compound, symmetry, functional, highest plasma frequency [eV]
hexagonal Ca5Cd3Sr, P63/mcm, ML-DFT (r2SCAN), 3.16